Estimates from a network trained on simulations (not calculations).

| Compound | Symmetry | Functional | Imaginary dielectric function ε2 (interband only) at 0.5 eV |
|---|---|---|---|
| tetragonal Tc2ReMo | P4_2/mmc | ML-r2SCAN | 151 |
| trigonal Mg2SnY3 | P3 | ML-r2SCAN | 55 |
| tetragonal Bi4CuPd3La2 | P-4m2 | ML-r2SCAN | 62 |
| tetragonal Pd6ZrSr | P4/mmm | ML-r2SCAN | 13.0 |
| Ti2NiB6 | P6/mmm | ML-r2SCAN | 57 |
| orthorhombic CaSrSi2Bi | Imm2 | ML-r2SCAN+rVV10 | 8.9 |
| hexagonal Pt2MgErLa | P-62m | ML-r2SCAN | 76 |
| Ba2Ga4ZnBe3 | P-4m2 | ML-r2SCAN | 50 |